Surrogate-model predictions

When Zr on the Ga site next to Be on the In site (Zr_Ga–Be_In) in indium gallium zinc oxide (InGaZnO4) (space group P2/m) (alloy in an ordered configuration) is calculated with ML-DFT-HSE06 (remark: shallow levels aren't counted), the (+/0) charge transition level above the VBM is 0.49 eV. When a Cl substitutional next to an Al substitutional (Cl_Ge–Al_Ge) in Ge-I is calculated with ML-estimated DFT-HSE06 (remark: shallow levels aren't counted), the (+/0) charge transition level above the VBM is 0.42 eV. We ran ML-DFT-HSE06 on B on Al's site next to interstitial Cr in wurtzite AlN (space group P63mc) (remark: shallow levels aren't counted) and found that its (0/-) charge transition level above the VBM is 5.38 eV. We ran ML-DFT-HSE06 on Ba on Zn's site next to interstitial Co in wurtzite ZnO (space group P63mc) (remark: shallow levels aren't counted) and found that its (2+/+) charge transition level above the VBM is 1.32 eV. When C in an interstitial position next to an O-site vacancy (C_i–V_O) in monoclinic ZrO2 (space group P21/c) is calculated with surrogate DFT-HSE06 (remark: shallow levels aren't counted), the (6+/4+) charge transition level above the VBM is 2.04 eV. When Sr on Hf's site next to interstitial Mn in monoclinic HfO2 (space group P21/c) is calculated with ML-DFT-HSE06 (remark: shallow levels aren't counted), the (2+/+) charge transition level above the VBM is 1.98 eV. We ran surrogate DFT-HSE06 on In on the Hf site next to Be on the Zr site (In_Hf–Be_Zr) in ordered Hf0.5Zr0.5O2 (space group Pc) (alloy in an ordered configuration) (remark: shallow levels aren't counted) and found that its (0/-) charge transition level above the VBM is 1.06 eV. When F on the S site next to Al on the Zn site (F_S–Al_Zn) in sphalerite (ZnS) is calculated with ML-estimated DFT-HSE06 (remark: shallow levels aren't counted), the (2+/0) charge transition level above the VBM is 2.1 eV. We ran surrogate DFT-HSE06 on Mn in an interstitial position next to W on the Zn site (Mn_i–W_Zn) in zinc telluride (ZnTe) (space group F-43m) (remark: shallow levels aren't counted) and found that its (+/0) charge transition level above the VBM is 1.45 eV. We ran ML-DFT-HSE06 on Sn on the Ga site next to Mo on the Ga site (Sn_Ga–Mo_Ga) in wurtzite GaN (space group P63mc) (remark: shallow levels aren't counted) and found that its (4+/3+) charge transition level above the VBM is 0.29 eV. We ran estimated DFT-HSE06 on an O interstitial next to Na on the Si site (O_i–Na_Si) in quartz (SiO2) (space group P3221) (remark: shallow levels aren't counted) and found that its (2+/+) charge transition level above the VBM is 0.82 eV. We ran ML-predicted DFT-HSE06 on a Sn-site vacancy next to Sc on the Sn site (V_Sn–Sc_Sn) in rutile SnO2 (space group P42/mnm) (remark: shallow levels aren't counted) and found that its (+/0) charge transition level above the VBM is 0.8 eV. We ran estimated DFT-HSE06 on Ni in an interstitial position next to O on the C site (Ni_i–O_C) in 4H-SiC (remark: shallow levels aren't counted) and found that its (2+/+) charge transition level above the VBM is 1.47 eV. We ran ML-predicted DFT-HSE06 on a Si-on-N antisite defect next to Ga on the Si site (Si_N–Ga_Si) in beta-Si3N4 (remark: shallow levels aren't counted) and found that its (0/2-) charge transition level above the VBM is 3.89 eV.